Approximate values: calculated results with some random noise added.

The value we adopt for the approximate HSE06 + spin-orbit coupling E_c(second layer) - E_c(first layer) of the Hg0.5Cd0.5S0.8125Te0.1875/indium arsenide heterojunction, (110) orientation, at the in-plane lattice constant of InAs (remark: this method failed a lab check: barrier for electrons) is 0.11 eV.
For Ta at the Hf position (Ta_Hf) in ferroelectric orthorhombic hafnium(IV) oxide (remark: some electrons of Ta_Hf(-4) may be the host's own; some electrons of Ta_Hf(-5) may be the host's own; Ta_Hf(-5) may not be converged), we find the approximate HSE06 E_CBM - E(4−/5−) to be -0.3 eV.
For reference, the approximate r2SCAN with HSE06 band edges hole barrier height for the crystalline molybdenum–zirconia interface, with 2 interfacial O atoms per nm² (remark: a learned potential made the glass; doubtful) is 3.24 eV.
Result for Zr at the Si position neighboring interstitial O (Zr_Si–O_i) in low quartz (silicon(IV) oxide), approximate HSE06 level, pair binding energy for Zr_Si× + O_i′′ -> (Zr_Si–O_i)′′ (> 0 is attractive): 1.7 eV.
Modelling Si replacing Ga at the interface between InAs and the GaSb(001) substrate (1.33×10¹⁴ per cm²) with approximate HSE06, one finds that the segregation energy from bulk GaSb is about -0.07 eV.
For the E_v(film) - E_v(substrate) of Cmcm BaPdS2(110) on C2/m Ga2O3(100), approximate r2SCAN+rVV10 with HSE06 band edges yields 3.20 eV.
For ZnSe/Al0.6875Ga0.3125P0.625Sb0.375 on Ge(110) (remark: this method failed a lab check: barrier for electrons), we find the approximate HSE06 + spin-orbit coupling E_c(second layer) - E_c(first layer) to be about 0.0 eV.
In the approximate HSE06 description of Si on C's site next to interstitial H in C (Fd-3m) (remark: Si_C–H_i(0) is lower with its parts further apart), the pair binding energy for neutral defects (> 0 is attractive) is -0.45 eV.
The table lists the approximate r2SCAN highest saddle-point energy for solute jumps for the Ga–vacancy pair moving on the Ag sublattice in metallic silver (Ag) as about 0.4 eV.
In approximate r2SCAN, the energy barrier for three-dimensional migration associated with K_i migration in aluminium arsenide (AlAs) (singly positive) is 0.97 eV.
For reference, the approximate r2SCAN E(7+/5+) - E_VBM for C at the O position neighboring Ti at the Al position (C_O–Ti_Al) in alpha-aluminum(III) oxide (remark: C_O–Ti_Al(+7) may not be converged; C_O–Ti_Al(+5) may not be converged; the host may rearrange around C_O–Ti_Al(+7)) is about -0.7 eV.
For substitutional Sn on the Al, Ga or In site at the In0.5Al0.5As/In0.5Ga0.5As(001) heterointerface (1.44×10¹⁴ per cm²), the segregation energy from bulk In0.5Al0.5As at the approximate HSE06 level of theory is 0.01 eV.
When ThRh3 (100) [Pm-3m] on zirconia (001) [P42/nmc] (remark: this method failed a lab check: work of separation) is treated with approximate r2SCAN+rVV10, the work of separation per unit area is 1.86 J m-2.
The E_v(film) - E_v(substrate) obtained with approximate r2SCAN+rVV10 with HSE06 band edges for a zinc telluride (110) [F-43m]/silica (100) [P41212] junction is 3.05 eV.
